These calculated values have been blurred a little, so none is exact.

Entry for the scandium–copper complex (Sc_Hf–Cuᵢ) in m-HfO₂: approximate HSE06 E_bind for neutral pair from neutral constituents (> 0 is attractive) = about 4.72 eV.
We consider Mg substituting for Al or Ga at the AlN/GaN(0001) interface (2.85×10¹⁴/cm²), for which the approximate HSE06 energy to transfer the dopant from the AlN interior to the interface is -0.2 eV.
Method: approximate HSE06; property: metastable charge-state transition level (2+/1+) referenced to the VBM; structure: F on N's site next to F on N's site in wurtzite GaN (P63mc); value: 2.39 eV.
This section concerns the fluorine–hydrogen complex (Fᵢ–Hᵢ) in α-CaF₂, whose charge-state transition level (1+/0) referenced to the VBM in approximate r2SCAN is 0.0 eV.
Density functional theory with approximate r2SCAN puts the upper limit of the migration energy for three-dimensional diffusion for Ni migration by the interstitial mechanism in ZrO2 (P21/c, monoclinic, charge +2) (remark: At the highest saddle the closed shell isn't the lowest electronic state; If the spin changes on the way, to 2 unpaired electrons, the barrier in r2SCAN could be as low as 3.06 eV; If the spin changes on the way, to 2 unpaired electrons, the barrier in HSE06 could be as low as 2.79 eV) at about 4.01 eV.
Method: approximate r2SCAN; property: highest solute-jump saddle-point energy E_sp; structure: vacancy-mediated sulfur diffusion on the arsenic sublattice in zinc-blende GaAs (#216, charge state +2) (remark: The guest and the vacancy have formal charges of one sign, so they may repel, and be kept together only by the definition); value: 1.6 eV.
Note on the antimony impurity occupying silicon site 1 in plane 4, surrounded by 4 Si, at an amorphous Mo₀.₃₃Si₀.₆₇ contact on silicon (sample 2): change in electron barrier height (ΔΦ_B,n) with approximate r2SCAN (Ansatz, on VASP's structure, k points: 4, spin orbit: False) is -0.77 eV.
With the approximate r2SCAN functional, the strongest segregation energy for Zn in Al at 850 K works out to about -0.3 eV.
